Neural-network predictions for known or invented materials

| Formula | Space group | Functional | Energy of formation [eV/atom] |
|---|---|---|---|
| Au6Pd3Zn10Ti4Li | P4mm | ML-r2SCAN | -0.40 |